# Estimates from a network trained on simulations for materials that may not exist

ML-r²SCAN+rVV10 with HSE06 band edges predicts that Ga(010)/rock salt-structured MgO(110) has an n-SBH of 2.72 eV.
ML-RPBE gives the intermetallic Ti₃Ir₂PtBe₆ (112) surface (space group Immm) a *CO adsorption energy ΔE from RPBE of -1.84 eV.
ML-HSE06+SOC predicts that the In₀.₆₈₇₅Al₀.₃₁₂₅As₀.₇₅Sb₀.₂₅/GaSb interface, (001) orientation, at the in-plane lattice constant of GaSb (remark: this method failed a lab check) has a hole barrier from In₀.₆₈₇₅Al₀.₃₁₂₅As₀.₇₅Sb₀.₂₅ into GaSb of -0.48 eV.
ML-r²SCAN+rVV10 with HSE06 band edges gives Ag vacancy in AgMgInSe3 (space group Cm) (in the growth that favours it most) (remark: further charges may be stable) a defect formation energy with E_F halfway between the VBM and CBM of 0.34 eV.
ML-r²SCAN predicts that amorphous Sr-Si-Al-O (cation ratio Sr:Si:Al = 49:40:11) (remark: a learned potential made the glass) has a ΔE_form of -3.18 eV/atom.
ML-r²SCAN gives Cu₂₄P₇PdTc₄Ti₂ (space group Imm2) a bulk modulus K of 172 GPa.
ML-DD-RSH-CAM gives a Mg antisite on the Sr site in strontium magnesium tetrafluoride (SrMgF₄) (space group I4₁/a) (remark: further charges may be stable) an E(+/0) - E_VBM of 3.58 eV.
ML-HSE gives magnesium beryllium antimonide (MgBe₂Sb₂) (space group P3̄m1) a high-frequency dielectric constant ε_∞ of 12.0.
ML-r²SCAN+rVV10 gives the IrTe₂/ML phosphorene contact an unrelaxed work of separation W_sep of 0.33 J/m².
ML-r²SCAN+rVV10 gives amorphous Zr₂₁.₅Hf₁₆.₉O₃₁.₄N₃₀.₂ (remark: a learned potential made the glass) a per-atom formation energy of -2.67 eV/atom.
ML-r²SCAN predicts that K2Zn2(SO4)3 (space group P213) has a CBM effective mass of 0.52 m_0.
ML-r²SCAN with hybrid band edges predicts that Ba₀.₈Si₀.₂O₁.₆ on InGaAs₂ (remark: a learned potential made the glass; this method failed a lab check) has an electron barrier from InGaAs₂ into Ba₀.₈Si₀.₂O₁.₆ of 2.58 eV.
ML-r²SCAN gives YbCuW2O8 (space group P2/c) a bulk modulus K of 107 GPa.
ML-r²SCAN gives amorphous Ba61Zn39 oxynitride with 50% N (remark: a learned potential made the glass) a static relative permittivity of 18.4.
ML-r²SCAN+U predicts that strontium yttrium tantalum sulfide (Sr₂YTaS₆) (space group P2₁/c) (at a temperature of 300 K) has a κ_lat without phonon-isotope scattering of 1.61 W m⁻¹ K⁻¹.
ML-r²SCAN+rVV10 with HSE06 band edges predicts that Cu₃VS₄(110) [P4̄3m] contacted by Pt(100) [Fm3̄m] (remark: this method failed a lab check) has an n-SBH of 0.86 eV.
ML-r²SCAN gives Y2C on Ge(110) an interfacial energy of -1.08 J/m².
ML-r²SCAN predicts that the GeO₇Pr₂Zn₂ (001) surface (space group P4̄2₁m) (from the bulk band edges) (remark: 4f levels left out) has an ionisation energy of 4.29 eV.
ML-HSE gives K2BaPu3O12 (space group P-1) a predicted energy band gap of 2.62 eV.
ML-PBEsol+U gives CsH₆O₁₄Rh₃S₂ (space group C2) a low-frequency dielectric constant of 8.0.
ML-r²SCAN gives Sr6Zn3Cr2MoN12 (space group R-3m) a CBM effective mass of 2.47 m_0.
ML-r²SCAN+rVV10 predicts that amorphous Ge24Se58Te18 (remark: a learned potential made the glass) has a Young's modulus of 14.9 GPa.
ML-HSE gives the (110) surface of Al2Si2O7 (space group C2/m) (from the bulk band edges) an ionisation energy of 9.12 eV.
ML-r²SCAN predicts that AlSe₃Si (space group P3̄1m) (remark: without LO-TO splitting) has a highest Γ-point phonon frequency of 538 1/cm.